## YAgTe2 in #19, antisite Y on the Ag sublattice (Y_{Ag}), in the growth that favours it most
ML-r²SCAN with HSE06 band edges results
remark: further charges may be stable
formation energy at the VBM for charge state 0: 2.9 eV

## RhAu2Ga8 in #12
ML-r2SCAN meta-GGA results
elastic modulus c33: 134 GPa

## SrIn2Te2Se2 in #123, at 300 K
ML-r²SCAN+rVV10 results
50% thermal conductivity accumulation frequency: 32 cm^-1

## Nb6Rh5Ir in #71
ML-r2SCAN meta-GGA results
remark: probably metallic, and in good metals electrons carry most of the heat
κ_min: 1.0 W/m·K

## BiPuMoO6 in #102
ML-r²SCAN+U shifted to the HSE06 gap results
refractive index at 589 nm (E ⊥ c): 2.7

## HoW2SbO9 in I41/a
ML-r²SCAN shifted to the HSE06 gap results
photon energy at which the direct absorption coefficient reaches 1 μm⁻¹: 4.7 eV

## CdZnTe2 in #122, Al dopant on a Zn site (Al_{Zn}), in the growth that favours it most
ML-r²SCAN+rVV10 with HSE06 band edges results
remark: further charges may be stable
formation energy at the VBM for charge state 0: 1.0 eV

## Ba3MgSb2 in #65
ML-r2SCAN meta-GGA results
imaginary part of the interband dielectric function at 0.5 eV: 8